Estimates, from a fitted model

Near room temperature, the ML-estimated band gap of Ba2SiP2S2O15 is 7.70 eV. Near room temperature, the ML-estimated band gap of CoV1.5P0.5O6 (P-31m) is 1.62 eV. Near room temperature, the ML-estimated band gap of Fe0.136Bi0.034ZrSe2 (iron bismuth zirconium selenide) is 0.47 eV. Near room temperature, the ML-estimated band gap of CoO1.85Se0.15S2N2 is 3.06 eV.